Machine-learning estimates (not calculations):

We ran ML-r²SCAN+rVV10 on amorphous Ge94Ti6 oxide (remark: a learned potential made the glass) and found that its mean coordination of the cations is 4.1.

We ran ML-r²SCAN+rVV10 on amorphous Hf53N26Pb15Al6 oxide (remark: a learned potential made the glass) and found that its mean coordination of the cations is 5.5.

We ran ML-r²SCAN+rVV10 on aluminum tungsten hafnium oxynitride glass (W/(Al+W+Hf) = 0.46, Hf/(Al+W+Hf) = 0.07, N/(N+O) = 0.46) (remark: a learned potential made the glass) and found that its mean coordination of the cations is 4.8.

When B$_{0.36}$La$_{0.33}$Si$_{0.31}$O$_{1.66}$ glass is calculated with ML-r²SCAN+rVV10 (remark: a learned potential made the glass), the mean coordination of the cations is 4.9.